Surrogate-model predictions

Task: estimate the ML-HSE06 result for the nearest-neighbour pair of one Cu atom in an interstitial position and one Sb atom in place of a host C atom in 4H-SiC (remark: shallow levels aren't counted).
Answer: +2/0 level, VBM-referenced 2.15 eV